Rough figures, taken from calculations and perturbed at random

Within approximate DFT-HSE06, Sc on Hf's site next to Y on Hf's site in HfO2 (Pca21) (remark: the host may rearrange around Sc_Hf–Y_Hf(0)) is found to have an E_CBM - E(0/2−) of 4.83 eV.

Within approximate DFT-r2SCAN, Mn migration by the vacancy mechanism in W (Im-3m) (bcc, on W's site, paired with a vacancy of W) is found to have an Em (3D) of 2.14 eV.

An O_N-Ti_Al pair in aluminium nitride was studied in approximate DFT-HSE06, where its pair binding energy for O_N^{+} + Ti_Al^{0} → (O_N-Ti_Al)^{+} (positive = bound) equals 0.59 eV.

Within approximate DFT-HSE06, a Fe_Ga-Li_Ga pair in gallium(III) nitride is found to have an acceptor ionization energy (0/−) of 0.77 eV.

Within approximate DFT-HSE06, a Sn_Si-Va_O pair in α-quartz silicon dioxide (P3221) (remark: the host may rearrange around Sn_Si–v_O(-2)) is found to have a pair binding energy for Fermi level at the conduction band minimum (positive = bound) of 2.65 eV.

Within approximate DFT-HSE06, interstitial arsenic diffusion in hafnium orthosilicate (I41/amd) (zircon-type, q=+3) is found to have an Em (3D) of 1.16 eV.

A Mg_B-O_N pair in c-boron nitride was studied in approximate DFT-HSE06 (remark: at or just beyond a band edge in HSE06), where its E(0/2−) - E_VBM equals 5.93 eV.

A C_Al-O_i pair in alpha-aluminium oxide (R-3c) was studied in approximate DFT-HSE06, where its E(+/−) - E_VBM equals 3.13 eV.

Within approximate DFT-HSE06, an O_F-O_F pair in α-calcium difluoride is found to have a pair binding energy for neutral pair from neutral constituents (positive = bound) of 1.7 eV.

An Al_Ge-Si_Ge pair in alpha-quartz germanium oxide was studied in approximate DFT-HSE06, where its pair binding energy for Al_Ge^{+} + Si_Ge^{0} → (Al_Ge-Si_Ge)^{+} (positive = bound) equals 0.04 eV.

Within approximate DFT-HSE06, a Zn_Ga-Va_As pair in gallium(III) arsenide (remark: the host may rearrange around Zn_Ga–v_As(-2)) is found to have an E_CBM - E(0/2−) of 0.05 eV.

An Al_Ga-N_O pair in monoclinic gallia was studied in approximate DFT-HSE06 (remark: Al_Ga–N_O(+5) may not be converged; Al_Ga–N_O(+4) has rearranged away from the named sites; the host may rearrange around Al_Ga–N_O(+4); the host may rearrange around Al_Ga–N_O(+5)), where its E(5+/4+) - E_VBM equals 0.75 eV.

Within approximate DFT-HSE06, N_O in bixbyite indium sesquioxide (Ia-3) is found to have an E(4+/3+) - E_VBM of 1.16 eV.

A Cl_O-O_i pair in monoclinic zirconium oxide (P21/c) was studied in approximate DFT-HSE06 (remark: Cl_O–O_i(+5) has rearranged away from the named sites; the host may rearrange around Cl_O–O_i(+5); Cl_O–O_i(+5) may not be converged; the host may rearrange around Cl_O(+3)), where its pair binding energy for Cl_O^{3+} + O_i^{2+} → (Cl_O-O_i)^{5+} (positive = bound) equals 0.32 eV.

Within approximate DFT-HSE06, a F_O-Y_La pair in A-type lanthanum(III) oxide is found to have an E(+/−) - E_VBM of 5.31 eV.

Within approximate DFT-HSE06, an Al_Zr-F_O pair in ordered Hf0.5Zr0.5O2 (Pc) (alloy with ordered site occupancy) is found to have a pair binding energy for Al_Zr^{0} + F_O^{+} → (Al_Zr-F_O)^{+} (positive = bound) of 0.64 eV.